Estimates for ideal, clean interfaces

Calculations on PbTiO3(210) [P4mm]/RuSb2(110) [Pnnm] with ML-predicted r²SCAN+rVV10 yield a work of separation of 0.9 J/m².
With ML-predicted r²SCAN+rVV10, we obtain for Pmmn Ag3Sn(001) on Fm-3m ScAs(100) a work of separation of 1 J/m².
Calculations on NbRh3(110) [Pm-3m]/Mo2N(100) [I41/amd] with ML-predicted r²SCAN+rVV10 yield a work of separation of 4 J/m².
With ML-predicted r²SCAN+rVV10, we obtain for P63/mmc MnBi(10-10) on I4/mmm WSi2(001) a work of separation of 1.5 J/m².
Calculations on a Mo(110) coating on rutile-type MgF2(100) with ML-predicted r²SCAN+rVV10 (remark: this method failed a lab check: a work of adhesion's change between two substrates) yield a work of separation of 0.6 J/m².
Calculations on TiSb2(110) [I4/mcm]/Ru2B3(10-12) [P63/mmc] with ML-predicted r²SCAN+rVV10 yield a work of separation of 3 J/m².
With ML-predicted r²SCAN+rVV10, we obtain for CoSi(110) [P213]/SiSe2(010) [Ibam] (remark: this method failed a lab check: work of separation) a work of separation of 0.3 J/m².
With ML-predicted r²SCAN+rVV10, we obtain for CaAg(111) [Cmcm]/Ti2AlN(0001) [P63/mmc] a work of separation of 2.4 J/m².
With ML-predicted r²SCAN+rVV10, we obtain for ZnGa2Se4(100) [I-4]/GaN(11-20) [P63mc] a work of separation of 0.4 J/m².
With ML-predicted r²SCAN+rVV10, we obtain for Pm-3m MgPd(111) on Pnma Co2Si(100) a work of separation of 3.5 J/m².
Calculations on Mo5Si3(110) [I4/mcm]/Ag(110) [Fm-3m] with ML-predicted r²SCAN+rVV10 yield a work of separation of 2.4 J/m².
With ML-predicted r²SCAN+rVV10, we obtain for ScAl3(110) [Pm-3m]/SrZrO3(110) [Pm-3m] (remark: this method failed a lab check: work of separation) a work of separation of 1.9 J/m².